Machine-learning estimates, not calculations

At the ML-predicted r2SCAN+rVV10 level, P4/nmm SrHBr(001) on I4/mmm Sr3Ti2O7(001) shows an interfacial work of separation of 0.26 J m⁻². At the ML-predicted r2SCAN+rVV10 level, Fd-3m MgAl2O4 (100) with a Fm-3m Rh (111) overlayer (remark: this method failed a lab check: work of separation) shows an interfacial work of separation of 1.56 J m⁻². According to ML-predicted r2SCAN+rVV10, Fm-3m Th(111) on Fm-3m ScS(100) has an interfacial work of separation of 1.41 J m⁻². At the ML-predicted r2SCAN+rVV10 level, P63/mmc TiSe(10-10) on Pmn21 Ag3AsS4(110) (remark: this method failed a lab check: work of separation) shows an interfacial work of separation of 1.5 J m⁻². According to ML-predicted r2SCAN+rVV10, P63/mmc Sc2O2S(0001) on R-3 Ba2BiSbO6(0001) has an interfacial work of separation of 0.61 J m⁻². At the ML-predicted r2SCAN+rVV10 level, P-6m2 ZrTe (10-10) with an I41/amd Sn (101) overlayer shows an interfacial work of separation of 0.54 J m⁻². According to ML-predicted r2SCAN+rVV10, Fm-3m MnO(100) on I-4 ZnIn2Te4(100) has an interfacial work of separation of 0.37 J m⁻². According to ML-predicted r2SCAN+rVV10, Fm-3m Ir(111) on P21 Te2O5(001) (remark: this method failed a lab check: work of separation) has an interfacial work of separation of 1.39 J m⁻².